Calculated results with some random noise added

alpha-alumina (R-3c, no. 167), F<sub>O</sub>-Cl<sub>O</sub> by approximate HSE → pairing energy ((Cl<sub>O</sub>-F<sub>O</sub>)<sup>0</sup> from Cl<sub>O</sub><sup>+1</sup> + F<sub>O</sub><sup>-1</sup>, positive if bound) 1.59 eV